Surrogate-model predictions

Task: estimate the ML-estimated r2SCAN+rVV10 result for the B-terminated Mo2B (001)/Al (111) interface (remark: this method has passed no lab check, and failed one on pairs that react).
Answer: interfacial cleavage energy 3.2 J m⁻²